Estimates from a network trained on simulations for possibly hypothetical materials (not first-principles results).

Calculations on the (11-1) surface of ThTi2O6 [C2/c] (from the bulk band edges) with ML-r2SCAN meta-GGA yield an ionization energy of 7.4 eV.
Calculations on the (0001) surface of SrZnCr2O8 [R-3] (from the bulk band edges) with ML-HSE06 hybrid DFT yield an ionization energy of 7.5 eV.
Calculations on the (0001) surface of Li6Mg2SnS6 [R-3] (from the bulk band edges) with ML-r²SCAN+rVV10 yield an ionization energy of 4.2 eV.
Calculations on the (110) surface of Y2SiTe [I-42d] (from the bulk band edges) with ML-HSE06 hybrid DFT yield an ionization energy of 4.2 eV.